Estimated by a model fitted to DFT

## W<sub>2</sub>B(101) (CuAl2 structure)–Tl(0001) interface
ML-estimated r2SCAN+rVV10 results
remark: this method has passed no lab check, and failed one on pairs that react
ideal work of separation (W<sub>sep</sub>): 2.03 J/m²

## pyrite-type PdSb<sub>2</sub>(100) grown on orthorhombic BaPd(010)
ML-estimated r2SCAN+rVV10 results
separation work: 1.72 J/m²

## Pm-3m Na3OCl(100) on Pca21 ZrO2(100)
ML-estimated r2SCAN+rVV10 results
separation work: 1.51 J/m²

## Pm-3m VRh3(111) on Fm-3m ScB12(111)
ML-estimated r2SCAN+rVV10 results
separation work: 5.84 J/m²

## hexagonal Ti(10-10) grown on B2 TiRe(110)
ML-estimated r2SCAN+rVV10 results
separation work: 4.96 J/m²

## monoclinic Nb<sub>6</sub>C<sub>5</sub>(021) grown on tetragonal TaMoN(001)
ML-estimated r2SCAN+rVV10 results
separation work: 1.96 J/m²

## hexagonal ZrNi<sub>3</sub>(10-11) grown on hexagonal Ti<sub>2</sub>AlC(0001)
ML-estimated r2SCAN+rVV10 results
separation work: 5.09 J/m²

## Al-terminated LiAlO<sub>2</sub>(101) (γ-LiAlO2 structure)–Ga(010) interface
ML-estimated r2SCAN+rVV10 results
remark: this method failed a lab check: a work of adhesion's change between two substrates
ideal work of separation (W<sub>sep</sub>): 1.15 J/m²

## P213 RhSi(111) on P6322 Ni3N(0001)
ML-estimated r2SCAN+rVV10 results
separation work: 3.92 J/m²

## hexagonal LaGa<sub>2</sub>(0001) grown on cubic ThN(100)
ML-estimated r2SCAN+rVV10 results
separation work: 2.04 J/m²

## hexagonal SrAg<sub>5</sub>(0001) grown on orthorhombic OsP<sub>2</sub>(001)
ML-estimated r2SCAN+rVV10 results
remark: this method failed a lab check: work of separation
separation work: 2.32 J/m²

## P6/mmm FeSn(0001) on Fm-3m Th(111)
ML-estimated r2SCAN+rVV10 results
separation work: 2.96 J/m²